According to ML-r²SCAN+rVV10 shifted to the HSE06 gap, monoclinic PuTl2SbSe4 (space group P2/m, monoclinic) has a birefringence Δn at 589 nm of 0.28. At the ML-r²SCAN shifted to the HSE06 gap level, triclinic BaRbTlF6 (space group P1, triclinic) shows a birefringence Δn at 589 nm of 0.0130. According to ML-r²SCAN+rVV10 shifted to the HSE06 gap, triclinic Sr2RuC18H18Br6 (space group P-1, triclinic) has a birefringence Δn at 589 nm of 0.179. According to ML-r²SCAN shifted to the HSE06 gap with spin–orbit coupling, BaCaSe2 (space group P4/n) has a birefringence Δn at 589 nm of 0.031. According to ML-r²SCAN+rVV10 shifted to the HSE06 gap, triclinic B10H12Br10S8 (space group P-1, triclinic) has a birefringence Δn at 589 nm of 0.173. According to ML-r²SCAN+rVV10 shifted to the HSE06 gap, tetragonal InCs3Br4 (space group I4/mmm, tetragonal) has a birefringence Δn at 589 nm of 0.042. At the ML-r²SCAN shifted to the HSE06 gap level, triclinic YNdCa2Li2F12 (space group P1, triclinic) shows a birefringence Δn at 589 nm of 0.0097. According to ML-r²SCAN+U shifted to the HSE06 gap, triclinic TiCuGdLaO6 (space group P1, triclinic) has a birefringence Δn at 589 nm of 0.165.